Estimates for ideal, clean interfaces

Fm-3m TiN(100) on Cmcm NiB(010) by surrogate r2SCAN+rVV10 => work of interfacial separation 2.9 J m⁻²
orthorhombic SrCaGe (100) grown on orthorhombic CsS (010) by surrogate r2SCAN+rVV10 => work of interfacial separation 0.5 J m⁻²
Au (111) coating on Al2SiO5 (001) by surrogate r2SCAN+rVV10 (remark: this method failed a lab check: a work of adhesion's change between two substrates) => work of separation (WoS) 0.7 J m⁻²
fcc Pt (100) grown on monoclinic Y2Si2O7 (110) by surrogate r2SCAN+rVV10 (remark: this method failed a lab check: work of separation) => work of interfacial separation 1.2 J m⁻²